# Values estimated by a neural network for real and hypothetical materials

The (0001) surface of Ga3AmS6 [R-3] was studied in ML-r2SCAN meta-GGA, where its surface energy equals 0.2 J/m2.
Within ML-r²SCAN+rVV10, the (001) surface plane of tetragonal ordered Ti3ReMg1.5Hg2.5 [P4/mmm, tetragonal] is found to have a surface energy of 0.9 J/m2.
Within ML-r²SCAN+U+rVV10, the (021) surface plane of monoclinic HgSiO3 [C2/m, monoclinic] is found to have a surface energy of 0.7 J/m2.
Within ML-r2SCAN meta-GGA, the (11-20) surface plane of hexagonal Hf4AlO2Ba [P-6m2, hexagonal] is found to have a surface energy of 1.2 J/m2.
The (10-12) surface plane of trigonal CsSrAsO3 [P3, trigonal] was studied in ML-r2SCAN meta-GGA, where its surface energy equals 0.4 J/m2.
The (001) surface of BeGeSbP [Cc] was studied in ML-r2SCAN meta-GGA, where its surface energy equals 0.9 J/m2.
The (11-21) surface of Hf2Mo3N6 [P63/mcm] was studied in ML-r2SCAN meta-GGA, where its surface energy equals 1.8 J/m2.
The (010) surface of Ni12CdZn23O36 [Cm] was studied in ML-r2SCAN meta-GGA, where its surface energy equals 1.3 J/m2.
The (10-1) surface plane of monoclinic TlIn2F7 [C2/m, monoclinic] was studied in ML-r²SCAN+rVV10, where its surface energy equals 0.5 J/m2.
Within ML-r²SCAN+U, the (12-32) surface of Li4PbF6 [R-3c] is found to have a surface energy of 0.4 J/m2.
Within ML-r2SCAN meta-GGA, the (110) surface plane of tetragonal Lu2VN2S2 [I41/acd, tetragonal] is found to have a surface energy of 0.9 J/m2.
Within ML-r²SCAN+rVV10, the (120) surface plane of tetragonal LaV2ReO10 [I4/m, tetragonal] is found to have a surface energy of 0.5 J/m2.
The (001) surface of RbNa4Ga3NiAs5 [P-1] was studied in ML-r2SCAN meta-GGA, where its surface energy equals 0.3 J/m2.
The (001) surface plane of tetragonal ZrVGe [I4/mmm, tetragonal] was studied in ML-DFT (PBEsol), where its surface energy equals 1.9 J/m2.
Within ML-r2SCAN meta-GGA, the (101) surface plane of tetragonal Be3Cd6Ga2Si3Se16 [I-42m, tetragonal] is found to have a surface energy of 0.4 J/m2.
The (100) surface of PtGeSeI2 [C2/m] was studied in ML-r²SCAN+rVV10, where its surface energy equals 0.2 J/m2.